## Mn4CuZnGe2 (R-3m), (01-18) surface
ML-r²SCAN results
work function φ: 4.38 eV

## Sn₂YSb₃Te₈ (P1)
ML-r²SCAN results
electronic dielectric constant: 21.6

## BaTa2Si4O14 (Amm2)
ML-HSEsol results
E_f: -3.07 eV atom⁻¹

## I41/amd TiO2(112) on P213 ZrOS(100)
ML-r2SCAN+rVV10 with HSE06 band edges results
barrier height for holes going from the film to the substrate: -1.67 eV

## Li₂GaO₃ (C2/c)
ML-r2SCAN+U results
electron band mass: 2.12 m0

## Ba₃As₁₄ (P2₁/c), Se_{As}, in the growth that favours it most
ML-r2SCAN+rVV10 with HSE06 band edges results
remark: further charges may be stable
formation energy (EF = Eg/2): 1.47 eV

## Ca₈PdAu₄ (R3̄m)
ML-r²SCAN results
predicted band gap Eg: 0.00 eV

## a-Al₀.₆₄Sc₀.₃₆O₁.₅
ML-r2SCAN+rVV10 results
remark: a learned potential made the glass
mass density: 3.39 g/cc